ML estimates for possibly hypothetical materials (not simulated directly):

Ni$_3$GaAl (#166) was studied in ML-r2SCAN, where its daylight transmission at 10 nm thickness equals 37.5 %. Sr$_2$Zr$_3$AuAl$_4$ (#115) was studied in ML-r2SCAN, where its daylight transmission at 10 nm thickness equals 26.3 %. Within ML-r2SCAN, YMgGa$_2$ (#63) is found to have a daylight transmission at 10 nm thickness of 21.0 %. Within ML-r2SCAN, Pt2Ge3 (Pnma) is found to have a daylight transmission at 10 nm thickness of 19.4 %. V$_2$MnIn (#225) was studied in ML-r2SCAN, where its daylight transmission at 10 nm thickness equals 21.0 %. Within ML-r2SCAN, Sr$_5$Ti$_4$HgO$_5$ (#21) is found to have a daylight transmission at 10 nm thickness of 47.2 %. Within ML-r2SCAN, SrIrSn2 (Cmcm) is found to have a daylight transmission at 10 nm thickness of 35.4 %. Within ML-r2SCAN, AgHg (#51) is found to have a daylight transmission at 10 nm thickness of 25.0 %. Na$_3$CaMg$_2$O$_6$ (#123) was studied in ML-r2SCAN, where its daylight transmission at 10 nm thickness equals 92 %. Mg$_3$Rh$_4$Sb$_2$ (#12) was studied in ML-r2SCAN, where its daylight transmission at 10 nm thickness equals 31.8 %. Within ML-r2SCAN, Ag$_2$Ni$_2$Zn$_3$ (#12) is found to have a daylight transmission at 10 nm thickness of 29.2 %. CaMgSi$_2$ (#38) was studied in ML-r2SCAN, where its daylight transmission at 10 nm thickness equals 29.5 %. Within ML-r2SCAN, CrZnP (#189) is found to have a daylight transmission at 10 nm thickness of 24.5 %. Within ML-r2SCAN, Sc$_2$Pd$_3$Al (#65) is found to have a daylight transmission at 10 nm thickness of 52.5 %. Within ML-r2SCAN, YIrH (#187) is found to have a daylight transmission at 10 nm thickness of 30.7 %. Within ML-r2SCAN, La$_3$MgV$_2$S$_3$O$_2$ (#146) is found to have a daylight transmission at 10 nm thickness of 53.8 %.